Estimated by a model fitted to DFT

Compound  Space group  Case  Theory  Remark  Result
SiC  F-43m  Bi migration by the interstitial mechanism, 3C, charge 0  surrogate DFT-r2SCAN  -  migration barrier 1.62 eV
α-alumina  No. 167  Sn_{Al}–Cu_{i}  ML-predicted DFT-HSE06  shallow levels aren't counted  transition level above valence band (+4/+3) 0.29 eV
ferroelectric orthorhombic hafnium oxide  -  Be_{Hf}–Zr_{Hf}  estimated DFT-HSE06  shallow levels aren't counted  transition level below conduction band (-1/-2) 4.68 eV
ordered Hf0.5Zr0.5O2  No. 7  W_{Zr}–v_{O}, chemically ordered alloy  surrogate DFT-HSE06  shallow levels aren't counted  transition level above valence band (0/-1) 4.49 eV